Machine-learning estimates, not calculations

Task: estimate the estimated r2SCAN+rVV10 result for P63/mmc Mg (0001) on top of P21/m Pt6Si5 (001).
Answer: work of separation 2.64 J/m²

Task: estimate the estimated r2SCAN+rVV10 result for P21/m MoTe2 (001) on top of Pm-3m NdHg (111).
Answer: work of separation 1.3 J/m²

Task: estimate the estimated r2SCAN+rVV10 result for Ce (111)/Pb-terminated PbTiO3 (100) (remark: this method failed a lab check: a work of adhesion's change between two substrates).
Answer: work of separation 1.41 J/m²

Q: What does estimated r2SCAN+rVV10 give for I4/m Nb21S8 (100) on top of Immm Sr2PdO3 (001) (remark: this method failed a lab check: work of separation)?
A: The work of separation is 1.71 J/m².